Estimates from a network trained on simulations for possibly hypothetical materials (not calculations):

When the (310) surface of Ce2CuNiO6 (P1) (from the bulk band edges) is calculated with ML-hybrid DFT (HSE06), the ionization potential is 6.45 eV. When a barium titanate/strontium hafnate heterostructure (substrate: K0.5Ag0.5Ta0.25Nb0.75O3(001)) is calculated with an ML model of a dielectric-dependent hybrid with spin–orbit coupling (remark: this method failed a lab check), the electron barrier from the first layer into the second is 2.40 eV. When O_i diffusion in CaLa2O4 (Pnma) (ion charge: -2, path: the easiest) is calculated with ML-r2SCAN on a learned potential's paths, the migration barrier is 0.85 eV. We ran an ML model of a dielectric-dependent hybrid with spin–orbit coupling on an YGa0.25Sc0.75O3/LaAl0.5Sc0.5O3 heterostructure (substrate: CaTiO3(001)) (remark: this method failed a lab check) and found that its electron barrier from the first layer into the second is -0.49 eV. When Ti0.48Ca0.21Ga0.14P0.17 amorphous alloy is calculated with ML-DFT (r2SCAN) (remark: a learned potential made the glass), the density is 3.65 g/cm³. When RbBe2F5 (C2) is calculated with ML-DFT (r2SCAN) (remark: without LO-TO splitting), the top optical phonon is 965 cm⁻¹. We ran ML-DFT (r2SCAN) on Mg2CuAu4 (I4/mmm) and found that its estimated band gap is 0.00 eV. When a (02-21)-oriented surface of Ca2Mg7 (R-3m) is calculated with ML-DFT (r2SCAN), the surface energy is 0.75 J/m². When Sr3ZrMo2O11 (P-1) is calculated with ML-DFT (r2SCAN), the bulk modulus is 91 GPa. When a native O interstitial (O_i) in Li2Er2B2SeO10 (P2_1/c) (in the growth that favours it most) is calculated with ML-r2SCAN with HSE06 band edges (remark: further charges may be stable), the formation energy with Fermi level in mid gap is 2.76 eV. We ran ML-r2SCAN with HSE06 band edges on a missing O atom (VO) in Ba2ScNbO6 (I4/m) (in the growth that favours it most) (remark: further charges may be stable) and found that its formation energy with Fermi level in mid gap is -1.80 eV. We ran ML-r2SCAN+rVV10 on C9H11NO6S (P-1) and found that its hole mass is 9.9 m_e. When a (110)-oriented surface of MgFe5 (F-43m) is calculated with ML-DFT (PBEsol), the surface energy is 2.39 J/m². We ran ML-DFT (r2SCAN) on Sr2InTaN4 (Pmn21) and found that its shear modulus is 27.9 GPa. When α-Ga2O3 (0001) covered by AuZn is calculated with ML-DFT (r2SCAN), the interface energy is 0.78 J/m². We ran ML-DFT (r2SCAN) on Y in hcp Co at 500 K and found that its free energy of segregation to grain boundaries is -1.38 eV.